# Properties predicted by machine learning (not first-principles results)

When Immm CsO(011) on R-3m Bi2Te3(0001) is calculated with ML-r²SCAN+rVV10 with HSE06 band edges, the valence band offset (CsO relative to Bi2Te3) is 0.44 eV. We ran ML-r²SCAN+rVV10 with HSE06 band edges on Pm-3m RbCaF3(110) on F-43m GaAs(100) and found that its valence band offset (RbCaF3 relative to GaAs) is -5.92 eV. When the cubic SnTe(110)/zinc-blende BeTe(110) heterointerface, coincidence cell 2 is calculated with ML-r²SCAN+rVV10 with HSE06 band edges, the valence band offset (SnTe relative to BeTe) is 0.85 eV. We ran ML-r²SCAN+rVV10 with HSE06 band edges on the monoclinic MgV2O6(10-1)/cubic SiC2N4(111) heterointerface and found that its valence band offset (MgV2O6 relative to SiC2N4) is -1.60 eV.